* HfIn2Ga (I4/mmm): ML-r2SCAN bulk modulus 92 GPa
* Cr2Ru2N (R-3m, #166): ML-r2SCAN bulk modulus 242 GPa
* Fe3CoRh4 (Im-3m, #229): ML-r2SCAN bulk modulus 217 GPa
* Mn2BePdF12 (P-1, #2): ML-r²SCAN+U bulk modulus 28 GPa
* GeCdS2 (I41/a): ML-r²SCAN+rVV10 bulk modulus 29 GPa
* Tl7Zn5 (Pmm2, #25): ML-r2SCAN bulk modulus 38 GPa
* Mg3Al4ZnGa5Ru (Pm): ML-r2SCAN bulk modulus 79 GPa
* Sc4As3Se (Fmm2, #42): ML-r²SCAN+rVV10 bulk modulus 92 GPa
* NaRa23ON7F24 (P4mm, #99): ML-r²SCAN+rVV10 bulk modulus 55 GPa
* Zr12Cu3NO19 (P4122, #91): ML-r2SCAN bulk modulus 173 GPa
* Mn28Hf (P4/mmm, #123): ML-r2SCAN bulk modulus 76 GPa
* Zn11GeS8Se4 (P1, #1): ML-r²SCAN+rVV10 bulk modulus 68 GPa
* Sc3Ti9Zn8Cr4 (C2): ML-r2SCAN bulk modulus 95 GPa
* Mn3Al2CO2 (P-3m1, #164): ML-r2SCAN bulk modulus 129 GPa
* Sr4Hf2SiGeO12 (Pmn21): ML-r2SCAN bulk modulus 152 GPa
* BaHfInP3 (Cmcm, #63): ML-r2SCAN bulk modulus 64 GPa
* Pd20Hg3Bi6 (Fm-3m): ML-r2SCAN bulk modulus 131 GPa
* Ca3TiIn2 (Pm): ML-r2SCAN bulk modulus 37 GPa
* Ga12BiAs11 (Cmce, #64): ML-r2SCAN bulk modulus 67 GPa
* NaTcAg8Au3Br26 (Pm): ML-r²SCAN+rVV10 bulk modulus 19 GPa
* Hf8PTe7Se32 (C2/m, #12): ML-PBEsol bulk modulus 22 GPa
* lead pyroarsenate (Pb2As2O7) (Imma, #74): ML-r2SCAN bulk modulus 158 GPa
* Mg15PtC8O32 (P1): ML-r2SCAN bulk modulus 115 GPa
* SbPd2V (P4/mmm, #123): ML-r2SCAN bulk modulus 133 GPa